Surrogate-model predictions

| formula | functional | remark | result |
|---|---|---|---|
| bcc W(110)/LaH2(110) stack | ML-estimated r2SCAN+rVV10 | - | separation work 1.9 J/m2 |
| LiCl(001) covered by Cu3Au(111) | ML-estimated r2SCAN+rVV10 | this method failed a lab check: a work of adhesion's change between two substrates | ideal work of separation (W_sep) 0.4 J/m2 |
| Rb2TeCl6(110)/Y2Ti2O7(110) stack | ML-estimated r2SCAN+rVV10 | - | separation work 0.5 J/m2 |
| In(110)/RbSmO2(10-14) stack | ML-estimated r2SCAN+rVV10 | this method failed a lab check: work of separation | separation work 0.6 J/m2 |
| Pt2B(10-10)/Mo3Ge(100) stack | ML-estimated r2SCAN+rVV10 | - | separation work 4.3 J/m2 |
| V2AlC(0001)/Ni3P(101) stack | ML-estimated r2SCAN+rVV10 | - | separation work 4.8 J/m2 |
| SrGd2O4(001)/BeSiN2(010) stack | ML-estimated r2SCAN+rVV10 | - | separation work 2.1 J/m2 |
| DyH2(111)/NaI(100) stack | ML-estimated r2SCAN+rVV10 | this method failed a lab check: work of separation | separation work 0.3 J/m2 |
| LaB6(111) covered by Sc(0001) | ML-estimated r2SCAN+rVV10 | this method has passed no lab check, and failed one on pairs that react | ideal work of separation (W_sep) 2.8 J/m2 |
| Fm-3m Pd(111) on F-43m GaN(111)A | ML-estimated r2SCAN+rVV10 | this method failed a lab check: work of separation | separation work 3.8 J/m2 |
| Ag(111) on La-ended La2SiO5(010) (X1 oxyorthosilicate structure) | ML-estimated r2SCAN+rVV10 | this method failed a lab check: a work of adhesion's change between two substrates | ideal work of separation (W_sep) 0.9 J/m2 |
| Ir3Ge7(100)/CsF(100) stack | ML-estimated r2SCAN+rVV10 | this method failed a lab check: work of separation | separation work 0.5 J/m2 |
| P63/mmc NbSe2(0001) on Pnma NiGe(001) | ML-estimated r2SCAN+rVV10 | - | separation work 1.2 J/m2 |
| ReB2(11−20) covered by Y(0001) | ML-estimated r2SCAN+rVV10 | this method has passed no lab check, and failed one on pairs that react | ideal work of separation (W_sep) 3.9 J/m2 |
| TaN(10-11) [P-6m2]/ZrMo2(100) stack | ML-estimated r2SCAN+rVV10 | - | separation work 4.3 J/m2 |
| Ti(10-10)/TaTe2(20-1) stack | ML-estimated r2SCAN+rVV10 | - | separation work 2.1 J/m2 |